# A fitted model's guesses for real and hypothetical materials (not first-principles results)

According to ML-r2SCAN, Al1 Pt4 Zn5 [P1] has a longitudinal acoustic velocity of 4.30 km/s. According to ML-r2SCAN, Ca5 Cu4 [P2₁/c] has a smallest principal plasma frequency of 2.79 eV. At the ML-r2SCAN level, Ac9 Cu8 F6 Na4 P12 [P2₁/m] shows an elastic anisotropy (universal index) of 0.31. At the ML-r2SCAN level, Be1 O13 P2 Si3 Zn1 [Pnma] (at T = 300 K) shows a 90% quantile of the κL-weighted phonon frequency distribution of 224 cm⁻¹. At the ML-r2SCAN level, Be1 V11 [Immm] shows a S-wave velocity VS of 2.51 km/s. At the ML-r2SCAN+U level, H2 Mo1 O4 [Cmc2₁] shows a net magnetization of 0.000 μB per atom. At the ML-r2SCAN level, Ba1 Cd1 Ge2 O10 Ti2 [P2₁] (at T = 300 K) shows a lattice thermal conductivity at a grain size of 100 nm of 2.00 W/m·K. At the ML-r2SCAN level, Sc2Ni3AlSi4 [P-4m2] shows a resistivity–mean free path product along the best axis of 13.1 ×10⁻¹⁶ Ω m². At the ML-r2SCAN+rVV10 level, the cubic NbN(100)/trigonal MgCl₂(0001) interface shows a minimum interfacial distance of 3.10 Å. According to ML-r2SCAN+rVV10 and r2SCAN, Sc2 Se2 Te1 [Immm] has a highest polar longitudinal optical phonon frequency of 309 cm⁻¹. At the ML-r2SCAN level, F2 Fr1 Li1 [C2/c] shows a r2SCAN gap without SOC of 6.58 eV. At the ML-r2SCAN level, Al2 C1 Mn1 Ta3 [Fd3̄m] shows an atomization energy per atom of 6.50 eV per atom. According to ML-r2SCAN, Zr4Ag5In [P4/mmm] has a ρλ along the worst axis of 24.2 ×10⁻¹⁶ Ω m². According to ML-HSE06, Cu3Ni4SnV16S48 [C2] has a net magnetization of 0.016 μB per atom. According to ML-r2SCAN, Ti2OsB2 [Pnma] has a C_abs/V of a small sphere in water (400–700 nm) of 10.1 μm²/μm³. According to ML-r2SCAN, a neutral O vacancy in Be4OS3 [P-43m] (O-rich) has an unrelaxed defect formation energy of 6.9 eV. At the ML-r2SCAN level, Cd2 Pd2 Zr1 [P4/nmm] shows an estimated SOC-corrected band gap of 0.00 eV. At the ML-r2SCAN+U level, Na2 O6 Pu1 Y1 [P1] shows an elastic stiffness constant C44 of 46.9 GPa. At the ML-r2SCAN level, Y4Fe13Si3Ni13N4 [Pmn21] shows a magnitude of the spin polarisation of the Fermi-level density of states of 32.3 %. At the ML-r2SCAN level, H2 Ni2 Ta1 [Fmm2] shows an ε2^inter(1.5 eV) of 22.2. At the ML-r2SCAN shifted to the HSE06 gap level, Ir1 S3 Y1 [Pnma] shows an index of refraction along c at a wavelength of 589 nm of 3.87. According to ML-r2SCAN with HSE06's shift, amorphous Hf91Ba9 oxide (remark: a learned potential made the glass; this method failed a lab check) has a refractive index at 633 nm of 2.047. At the ML-r2SCAN level, Sc6TiGa3CuNi10 [C2] shows a figure of merit ρ0λ of 16.5 ×10⁻¹⁶ Ω m². At the ML-r2SCAN level, Pt3GaBi [P21/m] shows a Re εr at 633 nm wavelength of -4.6.